* a-La0.51Ti0.18Hf0.16Zr0.15O1.75: ML-r2SCAN+rVV10 (remark: a learned potential made the glass) formation energy -3.7 eV per atom
* a-Al0.46Zn0.33Mg0.21O1.23: ML-r2SCAN+rVV10 (remark: a learned potential made the glass) formation energy -2.7 eV per atom
* a-H0.52Nb0.3Si0.18 (ρ = 1.973 g/cm³): ML-r2SCAN+rVV10 (remark: a learned potential made the glass) formation energy -0.1 eV per atom
* amorphous Zr62W38 oxide: ML-r2SCAN+rVV10 (remark: a learned potential made the glass) formation energy -3.0 eV per atom